# Output of a DFT surrogate for possibly hypothetical materials (not first-principles results)

We ran ML-DFT-r2SCAN on Ti5MnIn3 (R-3) and found that its universal anisotropy index (5G_V/GR + KV/KR − 6) is 0.77. We ran ML-DFT-r2SCAN on tetragonal Ba₄Au₂O (I4/mmm) and found that its universal anisotropy index (5G_V/GR + KV/KR − 6) is 0.35. We ran ML-DFT-r2SCAN on orthorhombic Mg₈PdIn₂ (Immm) and found that its universal anisotropy index (5G_V/GR + KV/KR − 6) is 0.88. When tetragonal Y₅Sc₆Ga₅Au₄ (I4/mmm) is calculated with ML-DFT-r2SCAN, the universal anisotropy index (5G_V/GR + KV/KR − 6) is 0.46.